Properties predicted by machine learning for real and hypothetical materials (not calculations)

Compound	Method	Remark	Effective work function (EWF) [eV]
largely disordered AlAu on amorphous HfSiO4	ML-DFT-r2SCAN	a learned potential made the glass; this method failed a lab check	4.13
Mg$_{3}$Sr in contact with a-HfSiO$_{4}$	ML-DFT-r2SCAN	a learned potential made the glass; this method failed a lab check	3.61
Mo$_{3}$Cd in contact with a-HfO$_{2}$	ML-DFT-r2SCAN	a learned potential made the glass; this method failed a lab check	3.82
Tc$_{3}$Cu in contact with a-ZrO$_{2}$	ML-DFT-r2SCAN	a learned potential made the glass; this method failed a lab check	4.20